Learned estimates of DFT results for possibly hypothetical materials (not first-principles results)

Calculations on Al replacing Mg (Al_Mg) in AgMg2ScSe4 (Cm, No. 8) with ML-r²SCAN+rVV10 with HSE06 band edges (remark: further charges may be stable) yield an E(+1/0) - E_VBM of 1.7 eV.
Calculations on TiN(110)/GaTe monolayer with ML-r²SCAN+rVV10 yield an unrelaxed work of adhesion of 1.1 J/m2.
With ML-r²SCAN+rVV10 with HSE06 band edges, we obtain for Sb(0001)/K-terminated KMgF3(001) an electron barrier height of 5.7 eV.
With ML-DFT-r2SCAN, we obtain for platinum digermanide(100) surface (Pa-3, No. 205) a NH3 adsorption energy (r2SCAN) of -0.8 eV.
With ML-r²SCAN+rVV10 with HSE06 band edges, we obtain for an Al monovacancy (V_Al) in Cu2Al2TeS3 (C2, No. 5) (remark: further charges may be stable) an E(+1/0) - E_VBM of 0.4 eV.
With ML-DFT-r2SCAN, we obtain for Am2TaVO6(10-1) surface (P2_1/c, No. 14) a NH3 adsorption energy (r2SCAN) of -1.1 eV.
With ML-r²SCAN+rVV10, we obtain for CsRb4GeP3 (P2_1/c, No. 14) (temperature: 300) an average LTC at 300 K excluding isotope scattering, from r2SCAN Boltzmann transport calculations of 0.4 W/(m K).
With ML-DFT-r2SCAN, we obtain for RaCu2S2 (I4/mmm) a m_h of 1.0 m₀.